# Values estimated by a neural network (not simulated directly)

| Crystal | Space group | Method | Result |
|---|---|---|---|
| Bi2IrO6 | Pc | ML-r2SCAN meta-GGA | stiffness matrix element C13 66 GPa |
| DySrSn2Ir4 | R-3m | ML-r2SCAN meta-GGA | maximum plasma frequency 4.86 eV |